Surrogate-model predictions for materials that may not exist (not calculations)

triclinic MoTa$_{3}$Lu$_{12}$O$_{28}$ (P1, no. 1) by ML-HSE => optical permittivity ε$_{opt}$ 4.2
trigonal BaGeP$_{2}$O$_{8}$ (P$\bar{3}$, no. 147) by ML-r²SCAN+rVV10 => predicted bandgap 5.5 eV
SmTaO4 (I41/a), Cr on Ta's site by ML-DD-RSH-CAM (remark: further charges may be stable; 4f levels left out) => (-/0) charge transition level above the VBM 2.5 eV
Ta9VBi6Ir14 (P1), (010) surface by an ML model of the study of adsorption in HSE06 (starting from r²SCAN's structures) => HSE06 adsorption energy of OH -1.2 eV